Machine-learning estimates, not calculations

surrogate r2SCAN+rVV10 run on I4/mmm Dy2O2Te(102) on P-3m1 Ho2O2Se(01-11) finished: W_sep = 0.9 J m-2
surrogate r2SCAN+rVV10 run on ScF3 (110)/TiPtGe (100) interface finished: W_sep = 1.1 J m-2
surrogate r2SCAN+rVV10 run on hexagonal Co (10-10)/Nb6C5 (11-1) interface finished: W_sep = 3.4 J m-2
surrogate r2SCAN+rVV10 run on Sn (100)/TiSi2 (010) [Cmcm] interface finished: W_sep = 2.1 J m-2
surrogate r2SCAN+rVV10 run on As (0001)/HfH2 (101) interface finished: W_sep = 1.1 J m-2
surrogate r2SCAN+rVV10 run on Nb5N6 (10-12)/NiGe (001) interface finished: W_sep = 2 J m-2
surrogate r2SCAN+rVV10 run on Mg (10-10)/tetragonal ZrO2 (101) interface (remark: this method failed a lab check: work of separation) finished: W_sep = 0.9 J m-2
surrogate r2SCAN+rVV10 run on Fm-3m Yb(110) on R-3m KLaO2(10-14) (remark: this method failed a lab check: work of separation) finished: W_sep = 0.9 J m-2
surrogate r2SCAN+rVV10 run on AlB2-type YSi2 (10-11)/NaI (110) interface (remark: this method failed a lab check: work of separation) finished: W_sep = 0.4 J m-2
surrogate r2SCAN+rVV10 run on LaMg2 (110)/Th (110) interface finished: W_sep = 2.1 J m-2
surrogate r2SCAN+rVV10 run on Sr (111) coating on PdSi (111) (MnP structure) (remark: this method has passed no lab check, and failed one on pairs that react) finished: W_sep = 2.1 J m-2
surrogate r2SCAN+rVV10 run on TiB2 (10-11)/Hf (10-10) interface finished: W_sep = 4.3 J m-2
surrogate r2SCAN+rVV10 run on fcc Co (100)/Ta3B2 (110) interface finished: W_sep = 4.7 J m-2
surrogate r2SCAN+rVV10 run on BaSrTi2O6 (100) [perovskite (110)]/Sb2S3 (100) interface finished: W_sep = 0.4 J m-2
surrogate r2SCAN+rVV10 run on Nb3Si2 (110)/Pt (110) interface finished: W_sep = 6.1 J m-2
surrogate r2SCAN+rVV10 run on Pnma Cr3C2(001) on Fd-3m ZrMo2(100) finished: W_sep = 5.3 J m-2